a-Zn$_{0.53}$Ge$_{0.47}$O$_{1.47}$
functional: ML-r2SCAN+rVV10
remark: a learned potential made the glass
E$_{form}$: -1.67 eV/atom

a-Ge$_{34}$Se$_{34}$Te$_{32}$
functional: ML-r2SCAN+rVV10
remark: a learned potential made the glass
E$_{form}$: -0.07 eV/atom

a-Nb$_{0.44}$Lu$_{0.37}$Ta$_{0.19}$O$_{2.13}$
functional: ML-r2SCAN+rVV10
remark: a learned potential made the glass
E$_{form}$: -3.21 eV/atom

a-Ga$_{61}$Sb$_{14}$Se$_{25}$
functional: ML-r2SCAN+rVV10
remark: a learned potential made the glass
E$_{form}$: -0.17 eV/atom

a-Si$_{0.68}$Sr$_{0.28}$Hf$_{0.04}$O$_x$N$_y$ (N/(N+O) = 0.2)
functional: ML-r2SCAN+rVV10
remark: a learned potential made the glass
E$_{form}$: -2.73 eV/atom

a-Ni$_{46}$S$_{21}$Se$_{33}$
functional: ML-r2SCAN+rVV10
remark: a learned potential made the glass
E$_{form}$: -0.25 eV/atom

amorphous Zn62In28Si6Ga4 oxide
functional: ML-r2SCAN+rVV10
remark: a learned potential made the glass
E$_{form}$: -1.75 eV/atom

amorphous Fe40Cr24B36
functional: ML-DFT (r2SCAN)
remark: a learned potential made the glass
E$_{form}$: 0.02 eV/atom

amorphous N53Hf47 oxide
functional: ML-r2SCAN+rVV10
remark: a learned potential made the glass
E$_{form}$: -2.48 eV/atom

As$_7$Sn$_{93}$ metallic glass
functional: ML-r2SCAN+rVV10
remark: a learned potential made the glass
E$_{form}$: 0.12 eV/atom

a-Sn$_{0.55}$Zn$_{0.36}$Ga$_{0.09}$O$_{1.595}$
functional: ML-r2SCAN+rVV10
remark: a learned potential made the glass
E$_{form}$: -1.72 eV/atom

B$_{35}$Co$_{38}$Fe$_{24}$Ni$_3$ metallic glass
functional: ML-DFT (r2SCAN)
remark: a learned potential made the glass
E$_{form}$: -0.04 eV/atom

a-Al$_{0.48}$Zr$_{0.26}$Hf$_{0.13}$Y$_{0.13}$O$_x$N$_y$ (N/(N+O) = 0.22)
functional: ML-r2SCAN+rVV10
remark: a learned potential made the glass
E$_{form}$: -3.02 eV/atom

amorphous Al81Si19 oxynitride with 50% N
functional: ML-r2SCAN+rVV10
remark: a learned potential made the glass
E$_{form}$: -2.18 eV/atom

a-Bi$_{0.77}$In$_{0.14}$Ga$_{0.09}$O$_{1.5}$
functional: ML-r2SCAN+rVV10
remark: a learned potential made the glass
E$_{form}$: -1.40 eV/atom

amorphous Si90H10 at 2.129 g/cm³
functional: ML-r2SCAN+rVV10
remark: a learned potential made the glass
E$_{form}$: 0.26 eV/atom

amorphous Al82La10Y8 oxynitride with 45% N
functional: ML-r2SCAN+rVV10
remark: a learned potential made the glass
E$_{form}$: -2.42 eV/atom

a-Ag$_4$Ga$_{35}$Se$_{34}$Te$_{27}$
functional: ML-r2SCAN+rVV10
remark: a learned potential made the glass
E$_{form}$: -0.38 eV/atom

a-Si$_{0.75}$Y$_{0.25}$O$_x$N$_y$ (N/(N+O) = 0.5)
functional: ML-r2SCAN+rVV10
remark: a learned potential made the glass
E$_{form}$: -2.20 eV/atom

amorphous Co38P54Mo8
functional: ML-DFT (r2SCAN)
remark: a learned potential made the glass
E$_{form}$: -0.29 eV/atom

a-Fe$_{34}$S$_{22}$Se$_{44}$
functional: ML-r2SCAN+rVV10
remark: a learned potential made the glass
E$_{form}$: -0.33 eV/atom

a-Ti$_{0.45}$Hf$_{0.29}$B$_{0.14}$Y$_{0.12}$O$_{1.87}$
functional: ML-r2SCAN+rVV10
remark: a learned potential made the glass
E$_{form}$: -3.41 eV/atom

amorphous Fe84Na12Co4
functional: ML-DFT (r2SCAN)
remark: a learned potential made the glass
E$_{form}$: 0.21 eV/atom

Fe$_{68}$P$_{23}$Si$_9$ metallic glass
functional: ML-DFT (r2SCAN)
remark: a learned potential made the glass
E$_{form}$: -0.16 eV/atom

amorphous W56H44 at 1.790 g/cm³
functional: ML-r2SCAN+rVV10
remark: a learned potential made the glass
E$_{form}$: 0.33 eV/atom

a-Ga$_{0.8}$Mg$_{0.2}$O$_{1.4}$
functional: ML-r2SCAN+rVV10
remark: a learned potential made the glass
E$_{form}$: -2.17 eV/atom

Zr$_{0.6}$Fe$_{0.4}$ metallic glass
functional: ML-DFT (r2SCAN)
remark: a learned potential made the glass
E$_{form}$: 0.09 eV/atom

amorphous Sb53Si14Te33
functional: ML-r2SCAN+rVV10
remark: a learned potential made the glass
E$_{form}$: 0.08 eV/atom

a-Al$_{0.54}$La$_{0.26}$Ge$_{0.2}$O$_{1.6}$
functional: ML-r2SCAN+rVV10
remark: a learned potential made the glass
E$_{form}$: -3.07 eV/atom

a-B$_{17}$H$_8$O$_7$Si$_{68}$ (2.644 g/cc)
functional: ML-r2SCAN+rVV10
remark: a learned potential made the glass
E$_{form}$: 0.04 eV/atom

amorphous Hf58La31Cu11 oxynitride with 46% N
functional: ML-r2SCAN+rVV10
remark: a learned potential made the glass
E$_{form}$: -2.63 eV/atom

a-Al$_{0.83}$Ta$_{0.12}$Zr$_{0.05}$O$_{1.645}$
functional: ML-r2SCAN+rVV10
remark: a learned potential made the glass
E$_{form}$: -3.22 eV/atom